Rough figures, taken from calculations and perturbed at random.

We report the approximate r²SCAN trap level Et − Ev (+/2+) for a native oxygen interstitial paired with a substitutional niobium impurity at the hafnium site in monoclinic HfO2 (remark: Nb_Hf–O_i(+1) is lower with its parts further apart) as 0.43 eV.
For a substitutional gallium impurity at the hafnium site in monoclinic ordered Hf0.5Zr0.5O2 (Pc, chemically ordered alloy) (remark: the host may rearrange around Ga_Hf(+1)), approximate PBE0 gives the trap level Et − Ev (0/+) as about 0.34 eV.
In approximate HSE06, the trap level Et − Ev (0/+) associated with a vacancy on the oxygen sublattice paired with a substitutional tantalum impurity at the hafnium site in monoclinic ordered Hf0.5Zr0.5O2 (Pc, chemically ordered alloy) is about 4.97 eV.
The approximate HSE06 data give the trap level Et − Ev (0/+) for a substitutional silicon impurity at the hafnium site paired with a substitutional lanthanum impurity at the zirconium site in monoclinic ordered Hf0.5Zr0.5O2 (Pc, chemically ordered alloy) (remark: the host may rearrange around La_Zr–Si_Hf(+1)) as about 1.5 eV.
